# Properties predicted by machine learning (not simulated directly)

At the ML-DFT-HSE06 level, ZrP2O7 (zirconium(IV) pyrophosphate) (P21/c, monoclinic) shows an estimated VBM–CBM gap of 6.6 eV.
At the ML-DFT-r2SCAN level, the strontium manganese gold boride SrMnAuB (P-1, triclinic) shows an estimated VBM–CBM gap of 0.0 eV.
At the ML-DFT-r2SCAN level, non-crystalline (Al2O3)0.382(TiO2)0.473(Sc2O3)0.145 (remark: a learned potential made the glass) shows a ΔE_form of -3.2 eV atom⁻¹.
At the ML-r²SCAN+rVV10 with HSE06 band edges level, a Tm-for-K substitution in trigonal YKTe₂ (P3m1, #156) (remark: further charges may be stable; 4f levels left out) shows a (+/0) level relative to the valence band maximum of 1.9 eV.
According to ML-DFT-r2SCAN, ordered CaAc3Al4.5Ga1.5Ge2Au8 (P-4m2, tetragonal) has a modulus of rigidity of 35 GPa.
According to ML-DFT-r2SCAN, amorphous As45La35Mg20 oxynitride with 24% N (remark: a learned potential made the glass) has a ΔE_form of -2.4 eV atom⁻¹.
According to ML-HSE06 with spin–orbit coupling, the In0.75Al0.25As0.9375P0.0625/In0.125Ga0.875As0.6875Sb0.3125 heterojunction, (001) orientation, at the in-plane lattice constant of GaSb (remark: this method failed a lab check) has a valence-band edge of In0.75Al0.25As0.9375P0.0625 above that of In0.125Ga0.875As0.6875Sb0.3125 of -0.5 eV.
According to ML-DFT-r2SCAN, BaSrZr2O6 (Cmmm) (at 300 K) has a κ_L (isotopically pure) of 3 W/(m K).